Machine-learning estimates, not calculations

{"formula": "α-Al2O3", "sg": "R-3c", "case": "As on O's site next to interstitial O", "xc": "ML-predicted HSE06 hybrid DFT", "remark": "shallow levels aren't counted", "(+2/+3) defect level above the top of the valence band [eV]": 1.91}
{"formula": "monoclinic ZrO2", "sg": "P21/c", "case": "Si on Zr's site next to interstitial Zr", "xc": "ML-HSE06 hybrid DFT", "remark": "shallow levels aren't counted", "(0/+2) defect level above the top of the valence band [eV]": 4.2}
{"formula": "monoclinic HfO2", "case": "Cr(i)–V(Hf) center", "xc": "estimated HSE06 hybrid DFT", "remark": "shallow levels aren't counted", "(-1/0) defect level above the top of the valence band [eV]": 1.98}
{"formula": "w-AlN", "case": "W(Al)–Hf(Al) center", "xc": "surrogate HSE06 hybrid DFT", "remark": "shallow levels aren't counted", "(0/+1) defect level above the top of the valence band [eV]": 4.09}
{"formula": "α-quartz SiO2", "sg": "P3221", "case": "Sc(Si)–Ge(Si) center", "xc": "ML-HSE06 hybrid DFT", "remark": "shallow levels aren't counted", "(-1/0) defect level above the top of the valence band [eV]": 1.52}
{"formula": "4H-SiC", "sg": "P63mc", "case": "Co(i)–Ca(C) center", "xc": "ML-estimated HSE06 hybrid DFT", "remark": "shallow levels aren't counted", "(0/+1) defect level above the top of the valence band [eV]": 1.27}
{"formula": "wurtzite GaN", "sg": "P63mc", "case": "S on N's site next to interstitial Mn", "xc": "estimated HSE06 hybrid DFT", "remark": "shallow levels aren't counted", "(0/+1) defect level above the top of the valence band [eV]": 3.2}